Estimates, from a fitted model

ML-estimated band gap energy [electron volts]
BaCu2GeS3.98Se0.02 (space group P31) 2.55
AlTa2AgS6 1.10
Cd0.7Zn0.3SiN2 3.37
Cs2AgBiCl5.5I0.5 2.64
H3 O4 Sm1 (space group P2/c) 4.92
InAs0.82Sb0.18 (space group F-43m) 0.23
Ba5.99Ca0.01Zn6ZrSe14 2.03
Cd0.04In0.96Te0.01As0.99 0.51
Bi3 Cu1 Ga1 Se7 0.80
CaBr1.98Cl0.02 6.72
Ag1 Ba1 Sb1 Se3 (space group P21/c) 1.56
MgGe0.05Si0.95O3 8.02
AgCuHgSn0.2Si0.8Se4 1.08
LaB(TeO3)3 4.01
Rb6 Te4 Zn1 2.67
Cu6 Li12 O24 Si6 (space group R-3) 3.41